# Approximate values from a learned model for real and hypothetical materials (not calculations)

1. Sn-terminated calcium stannate (010) with a nickel monoaluminide (110) overlayer: ML-r2SCAN+rVV10 (remark: this method failed a lab check) separation work 2.02 J/m^2
2. tantalum hemicarbide (0001) with a zirconium(0001) overlayer: ML-r2SCAN+rVV10 (remark: this method failed a lab check) separation work 4.50 J/m^2
3. polar orthorhombic hafnia-structured zirconia(210) with a tungsten(110) overlayer: ML-r2SCAN+rVV10 (remark: this method failed a lab check) separation work 1.71 J/m^2
4. cobalt monosilicide (110) with a calcium(111) overlayer: ML-r2SCAN+rVV10 (remark: this method failed a lab check) separation work 2.37 J/m^2